Surrogate-model predictions (not simulated directly)

formula, method, remark, n(633 nm)
"amorphous strontium bismuth tantalum oxide (Bi/(Sr+Bi+Ta) = 0.37, Ta/(Sr+Bi+Ta) = 0.2)", ML-r²SCAN with HSE06's shift, a learned potential made the glass; this method failed a lab check, 2.06
amorphous zirconium scandium oxide (Zr0.77Sc0.23O1.885), ML-r²SCAN with HSE06's shift, a learned potential made the glass; this method failed a lab check, 2.18